# A fitted model's guesses for real and hypothetical materials

Crystal, Space group, System, Method, Remark, Result
ordered Mg0.2Zn0.8Te0.8Se0.2, Imm2, point defect Al_Zn, ML-DFT-HSE06, further charges may be stable, trap level E_t − E_v (+/0) 2.36 eV
Mn8Cu4Mo9, P4/mmm, -, ML-DFT-r2SCAN, -, estimated bandgap energy 0.00 eV
Ba2CdSe3, Pnma, (210) surface, ML-r²SCAN+rVV10, -, VBM depth below vacuum 4.67 eV
Ga3NbTi3O13, R-3, -, ML-DFT-r2SCAN, -, r2SCAN-calculated ε_inf 5.73
amorphous 56.5SnO2-12.9In2O3-25.9ZnO-4.7Al2O3 (mol%), -, -, ML-DFT-r2SCAN, a learned potential made the glass, total dielectric constant (electronic + ionic) 14.6
TaAlCa2O6, P21/c, -, ML-r²SCANh, without LO-TO splitting, highest phonon wavenumber at q = 0 (without LO–TO splitting) 861 cm-1
amorphous Si80Ba20 oxynitride with 48% N, -, -, ML-DFT-r2SCAN, a learned potential made the glass, total dielectric constant (electronic + ionic) 8.8
Cu2Zn2NpIO6, Pmm2, -, ML-DFT-r2SCAN, -, estimated bandgap energy 0.09 eV
Pmmn Cu3Sn(001) on P-4m2 CdZnTe2(100) [zincblende (110)], -, -, ML-r²SCAN+rVV10 with HSE06 band edges, this method failed a lab check, n-type Schottky barrier 0.79 eV
silicon (001)/WIr3 interface, -, -, ML-DFT-r2SCAN, -, specific interface energy γ_i 0.11 J m-2
Sr3P4 (110) on a germanium (110) substrate, -, -, ML-r²SCAN+rVV10 with HSE06 band edges, -, hole barrier from Sr3P4 into Ge -0.90 eV
Se4O4, C2, -, ML-DFT-r2SCAN, -, r2SCAN-calculated ε_inf 4.93
IrBiRa2O6, Fm-3m, -, ML-DFT-r2SCAN, -, estimated bandgap energy 0.00 eV
Hg2MgSb2, P-3m1, -, ML-DFT-r2SCAN, -, estimated bandgap energy 0.00 eV
W4Al6C6N11, P63/mmc, (10-12) face, ML-DFT-r2SCAN, -, surface energy γ 2.37 J m-2
InPd2BaP, P4/nmm, -, ML-DFT-r2SCAN, -, unscreened plasma frequency 4.21 eV